* hexagonal CdS(11-20)/hexagonal MoTe2(0001) heterojunction: ML-r2SCAN+rVV10 with HSE06 band edges valence band lineup (film measured from the substrate) -1.22 eV
* Fm-3m NaCl(100) on I-42d ZnGeAs2(110): ML-r2SCAN+rVV10 with HSE06 band edges valence band lineup (film measured from the substrate) -3.07 eV